- K4PuTl2MoF15 [Pmn2_1]: ML-r2SCAN+U shear modulus G 11 GPa
- Ca13Rh2 [P-1], (100) surface: an ML model of the study of adsorption in HSE06 (starting from r2SCAN's structures) E_ads of CO (HSE06) -1.6 eV
- Li2AlSbSe4 [I-4]: ML-r2SCAN+rVV10 predicted VBM–CBM gap 1.6 eV
- film of TiNiGa on ZnO(0001): ML-DFT (r2SCAN) areal energy density of the interface -1.6 J/m2
- Ti4Zn8Pt3Rh9 intermetallic [P4mm]: ML-DFT (r2SCAN) E_form -0.7 eV atom⁻¹
- ordered Ca0.25Ba0.75Ir2 [R3m]: ML-DFT (r2SCAN) E_form -0.3 eV atom⁻¹
- amorphous (La2O3)0.51(B2O3)0.413(SiO2)0.077: ML-r2SCAN+rVV10 (remark: a learned potential made the glass) formation energy per atom (E_form) -3.3 eV atom⁻¹
- Pnma YF3(010) on P31c Si3N4(10-10): ML-r2SCAN+rVV10 with HSE06 band edges valence band offset (film relative to the substrate) -4.6 eV
- Yb2(CN2)3 [R-3c], paired N-on-C and C-on-N antisites, charge: 0: ML-DFT (r2SCAN) site-exchange energy for two neighboring atoms 2.5 eV
- PdCu3 on O-terminated diamond(001): ML-DFT (r2SCAN) areal energy density of the interface -0.7 J/m2
- beta-mercury tetraborate: ML-DFT (r2SCAN) εs 13
- LiAl(CN2)2 [P4_2/nnm]: ML-DFT (r2SCAN) me* 0.9 m₀